The numbers that follow are not calculations or measurements: all are machine-learned estimates of what the specified method would give. Some random noise has been added.

The value we adopt for the estimated r2SCAN interface segregation energy (referenced to the dopant inside the semiconductor, negative if the best interface site attracts it) of an extra Zn atom between lattice sites at the interface that Ge(001) forms with MoSi2 (remark: an idealized interface) is -2.1 eV.
Turning to interstitial Na in the interfacial region of Nb/SiGe(001) (remark: an idealized interface), the estimated r2SCAN dopant segregation energy amounts to -0.94 eV.
The entry for substitutional Cr on the Te site next to Pt substituting for Te in monolayer MoTe2 records the estimated HSE06 binding energy (separated minus paired, all defects neutral) as about 1.20 eV.
In this work, the relaxed separation work for Na(110) bonded to CrB-type TaB(111) with an amount of F equivalent to 1/2 ML in between (remark: this method has passed no lab check, and failed one on pairs that react) at the estimated r2SCAN+rVV10 level is 1.45 J/m2.
With exchange and correlation described by estimated HSE06, the attachment energy (one extra neutral interstitial joining a neutral cluster, positive if bound) for a dopant-vacancy complex of composition InV in germanium after capturing Ta at an interstitial site is 2.33 eV.
The neutral-state binding energy that estimated HSE06 assigns to S on the O sublattice adjacent to one N atom in place of a host O atom in anatase TiO2 is 0.1 eV.
In the case of a pair of adjacent defects in Si comprising interstitial H and a substitutional Ba atom, the neutral-state binding energy from estimated HSE06 is 2.2 eV.
For the nearest-neighbour pair of Co substituting for Be and an interstitial Li atom in BeO, we find the estimated HSE06 association energy (energy released on pairing, with all species neutral) to be about 1.7 eV.
Evaluating the relaxed separation work (lower of the values for leaving the impurity on the film or on the substrate) for the Re(0001)/Ta-ended CuAl2-type Ta2B(001) junction incorporating S impurities at 4.0e14 cm⁻² (remark: this method has passed no lab check, and failed one on pairs that react) with estimated r2SCAN+rVV10 gives 3.28 J/m2.
Estimated HSE06 predicts the defect binding energy (pair and separate parts all uncharged, positive means bound) for Si at a site normally held by Se directly beside Cl at a site normally held by Se in monolayer WSe2 to be about 1.7 eV.
This section concerns one Sc atom in place of a host Mo atom paired with Sb occupying one S site at nearest-neighbour distance in monolayer MoS2 (remark: all defects neutral), whose defect-defect binding energy in estimated HSE06 is 0.6 eV.
What does estimated HSE06 give for the pairing energy (isolated neutral defects minus neutral pair, positive if bound) of zinc-blende GaAs with Zn at an interstitial site sitting right next to Co occupying one Ga site? about 1.4 eV.
Our estimated HSE06 estimate of the total cluster binding energy for a vacant site bordered by three P and one Bi in substitutional positions in Si (Fd-3m) (remark: all defects neutral) is 7.2 eV.
If estimated r2SCAN is used for substitutional P at the interface between Mo3Ge and Si(001) (remark: an idealized interface), the resulting best-site segregation energy is about -0.78 eV.
At the estimated HSE06 level, the binding energy (separated minus paired, all defects neutral) for a pair of adjacent defects in SiGe (F-43m) comprising an extra Au atom between lattice sites and the Cd_Si substitutional defect is 1.3 eV.
When a pair of adjacent defects in bulk hexagonal BN comprising P at a site normally held by B and the Sr-on-B substitution is treated with estimated HSE06, the neutral-state binding energy is 4.2 eV.
Estimated segregation energy (minimum dopant energy over interface sites minus its energy within the semiconductor) for an interstitial Cu atom at the Si(110) face beneath a layer of Sr5Ge3 (remark: an idealized interface) (estimated r2SCAN): about -1.38 eV.
The estimated HSE06 data give the binding energy (cost of moving the two defects far apart, all species neutral) for an extra Co atom between lattice sites directly beside the Sc interstitial in α-Al2O3 as 1.72 eV.
